According to ML-r²SCAN+D3, amorphous Ga10Ge8Se82 (remark: a learned potential made the glass) has a ΔE_form of -0.13 eV atom⁻¹.